Surrogate-model predictions

Co$_{2}$FeAl(111) [Fm$\bar{3}$m]/AlAs(111)A [F$\bar{4}$3m] was studied in ML-r²SCAN+rVV10 (remark: this method failed a lab check: work of separation), where its work of interfacial separation equals 3.09 J/m^2.

Pm-3m YPt3(100) on Pnma NiSi(111) was studied in ML-r²SCAN+rVV10, where its work of interfacial separation equals 4.26 J/m^2.